At the ML-r2SCAN, with HSE06's ε∞ level, NiTiMoO$_{6}$ (space group P2$_{1}$/c, monoclinic) shows a static dielectric constant of 26. According to ML-r²SCAN, YAuIrGe$_{2}$ (space group Pnn2, orthorhombic) has a formation energy of -0.7 eV/atom. According to ML-r²SCAN, ZnCd$_{6}$Po$_{2}$Ge$_{4}$Au$_{2}$S$_{14}$ (100) (space group C2, monoclinic) (from the bulk band edges) has an ionization energy of 5.6 eV. According to ML-GW (G₀W₀@r2SCAN), Pb$_{4}$Zr$_{3}$SnO$_{12}$ (space group C2/c, monoclinic) has an estimated band gap of 4.0 eV. At the ML model of the study of a defect (r2SCAN, against HSE06's band edges, with one trapped carrier's self-interaction removed) level, copper at the beryllium position in BeSe (space group R3m, rhombohedral) (remark: further charges may be stable) shows a defect's formation energy in mid-gap, under the growth that favours it of -0.1 eV. At the ML-r2SCAN+rVV10 with HSE06 band edges level, antimony at the tellurium position in ordered MgTe$_{0.75}$S$_{0.25}$ (space group P$\bar{4}$3m, cubic) (in the growth that favours it most) (remark: further charges may be stable) shows a formation energy with Fermi level in mid gap of 1.2 eV. At the ML-r2SCAN with HSE06 band edges level, the 4H-SiC(0001)–ZrB$_{2}$ interface (remark: this method failed a lab check) shows an electron barrier of 1.1 eV. According to an ML model of a dielectric-dependent hybrid + SOC, LaGaO3/Sr0.5Pb0.5HfO3 on NaTaO3(001) (remark: this method failed a lab check) has a hole barrier from the first layer into the second of -1.0 eV. At the ML-HSE06 + SOC level, In0.8125Al0.1875As0.5P0.5/Hg0.3125Cd0.5Mg0.1875S0.875Se0.125 on InAs0.5625P0.4375(001) (remark: this method failed a lab check) shows an electron barrier from the first layer into the second of -0.3 eV. According to ML-r²SCAN, Pt$_{6}$RuZn (102) (space group I4$_{1}$/amd, tetragonal) has a surface energy of 1.9 J/m2. At the ML-r²SCAN level, Rb$_{2}$MgCl$_{4}$ (space group Pnma, orthorhombic) shows a mean electron effective mass of 0.4 m_e. According to ML-PBEsol+U, Mn$_{2}$Ti$_{3}$SnO$_{12}$ (space group P6$_{3}$/m, hexagonal) has an electronic permittivity of 6.3. At the ML-r²SCAN level, MgAl$_{6}$Tl$_{2}$Sn$_{2}$O$_{17}$ (space group C2, monoclinic) shows a formation energy of -2.5 eV/atom. According to ML-r2SCAN+rVV10, amorphous aluminum lanthanum barium oxide (La/(Al+La+Ba) = 0.14, Ba/(Al+La+Ba) = 0.05) (remark: a learned potential made the glass) has a density of 3.9 g/cm³. At the ML-r²SCAN level, Ti$_{5}$Sc$_{3}$O (11$\bar{2}$2) (space group P6$_{3}$/mcm, hexagonal) shows an adsorption energy of F by r2SCAN of -3.4 eV. According to ML-r²SCAN, a-(Ga$_{0.59}$In$_{0.41}$)$_{2}$O$_{3}$ (remark: a learned potential made the glass) has a static dielectric constant of 13. At the ML-r²SCAN level, Ca$_{4}$ThHf$_{5}$O$_{16}$ (111) (space group Cm, monoclinic) shows a surface energy of 1.2 J/m2. According to ML-r²SCAN, a dilute Ge impurity in body-centered tetragonal In has a heat of solution from its element of 0.7 eV. At the ML-HSE level, an arsenic monovacancy in Ba$_{2}$MgAs$_{2}$ (space group Ibam, orthorhombic) (remark: further charges may be stable) shows a transition level above valence band (+1/0) of 1.4 eV. At the ML-GGA-PBEsol level, TaAl$_{16}$CuRh$_{3}$ (space group Fmm2, orthorhombic) shows a bulk modulus of 126 GPa. At the ML-r2SCAN+rVV10 level, the (03-1) surface of H5As3O10 (space group P-1) shows an ionization energy of 7.9 eV. According to ML-r²SCAN, amorphous ZrO$_{2}$ with an In$_{3}$Rh metal gate (remark: a learned potential made the glass; this method failed a lab check) has an effective work function of 4.0 eV. According to ML-r²SCAN, TiAg$_{2}$ZnSeS$_{3}$ (space group P1, triclinic) has an electronic permittivity by r2SCAN of 7.2. According to ML-HSE06 + SOC, InAs/Zn0.625Mg0.375Se0.1875Te0.8125 on InAs(110) (remark: this method failed a lab check) has a hole barrier from the first layer into the second of 0.5 eV. At the ML-r²SCAN level, Zr$_{6}$AlSn$_{2}$ (space group P$\bar{6}$2m, hexagonal) shows a bulk modulus of 108 GPa. According to ML-r²SCAN, Zr$_{10}$MnSb$_{2}$As$_{11}$ (space group Cmmm, orthorhombic) has a formation energy of -1.1 eV/atom. At the ML-HSE level, Ba3CaSi4O12 (space group P21) shows an estimated band gap of 6.3 eV. At the ML-r2SCAN+rVV10 level, Cs$_{2}$Li$_{5}$GaHg$_{2}$S$_{7}$ (space group Amm2, orthorhombic) (remark: without LO-TO splitting) shows a highest zone-center phonon frequency of 440 cm-1. According to ML-r²SCAN, a dilute Ca impurity in Pd (space group Fm$\bar{3}$m, cubic) has a heat of solution from its element of -1.9 eV. At the ML-r²SCAN level, Sn3S2Cl2 (space group C2/m) (remark: without LO-TO splitting) shows a highest zone-center phonon frequency of 278 cm-1. According to ML-r2SCAN+rVV10, a-GaGeWO$_{x}$ (Ga:Ge:W = 55:30:15) (remark: a learned potential made the glass) has a formation energy of -1.9 eV/atom. At the ML model of a dielectric-dependent hybrid + SOC level, β-Ga2O3/β-Al0.25In0.5Ga1.25O3 on β-Ga2O3(010) (remark: this method failed a lab check) shows a hole barrier from the first layer into the second of -0.2 eV.